Machine-learning estimates, not calculations

BeS(111)A grown on MgBr2(0001) by surrogate r2SCAN+rVV10 → work of separation 0.24 J/m²
RuAl(110) grown on PtGeSe(100) by surrogate r2SCAN+rVV10 (remark: this method failed a lab check: work of separation) → work of separation 2.43 J/m²
Na(110)/NbN(001) stack by surrogate r2SCAN+rVV10 (remark: this method has passed no lab check, and failed one on pairs that react) → work of separation 0.76 J/m²
Ti(0001) on WO2(111) (tugarinovite structure) by surrogate r2SCAN+rVV10 (remark: this method has passed no lab check, and failed one on pairs that react) → work of separation 4.1 J/m²
YCu5(10-10) grown on Sn(110) by surrogate r2SCAN+rVV10 → work of separation 2.31 J/m²
Pb(111)/SrO-ended SrTiO3(001) stack by surrogate r2SCAN+rVV10 (remark: this method failed a lab check: a work of adhesion's change between two substrates) → work of separation 0.47 J/m²
NbRh3(100) grown on Zr3Te(100) by surrogate r2SCAN+rVV10 → work of separation 4.03 J/m²
P6/mmm NbB2(0001) on Fm-3m RbI(100) by surrogate r2SCAN+rVV10 (remark: this method failed a lab check: work of separation) → work of separation 0.47 J/m²
Ti(0001) grown on Ca4Sb2O(001) by surrogate r2SCAN+rVV10 (remark: this method failed a lab check: work of separation) → work of separation 1.52 J/m²
Fd-3m LaRu2(100) on P-3m1 Ho2O2Se(01-11) by surrogate r2SCAN+rVV10 (remark: this method failed a lab check: work of separation) → work of separation 1.69 J/m²
Ta2B(001) grown on AgCuS(010) by surrogate r2SCAN+rVV10 (remark: this method failed a lab check: work of separation) → work of separation 3.22 J/m²
YAg(110) grown on PdCoO2(01-12) by surrogate r2SCAN+rVV10 → work of separation 3.23 J/m²
Ti6Ge5(110) grown on Re(10-11) by surrogate r2SCAN+rVV10 → work of separation 5.03 J/m²
LaCuO3(10-14) grown on Zr(0001) by surrogate r2SCAN+rVV10 → work of separation 6.92 J/m²
LaPt2(110) grown on BeAl2O4(010) by surrogate r2SCAN+rVV10 (remark: this method failed a lab check: work of separation) → work of separation 1.73 J/m²
Rh(001)/TiO2-ended SrTiO3(001) stack by surrogate r2SCAN+rVV10 (remark: this method failed a lab check: a work of adhesion's change between two substrates) → work of separation 1.75 J/m²